Machine-learning estimates, not calculations

Crystal, Symmetry, Case, Theory, Result
monoclinic ZrO₂, #14, complex formed by zirconium-site magnesium and the chlorine interstitial (Mg(Zr)–Clᵢ), surrogate hybrid DFT (HSE06), binding energy (positive if they attract) (Mg_Zr(-2) + Cl_i(-1) → Mg_Zr–Cl_i(-3)) 0.35 eV
InGaZnO₄, #10, "complex formed by gallium-site magnesium and the iron interstitial (Mg(Ga)–Feᵢ), long-range-ordered alloy", surrogate hybrid DFT (HSE06), binding energy (positive if they attract) (Fermi level at the conduction band's bottom) 0.48 eV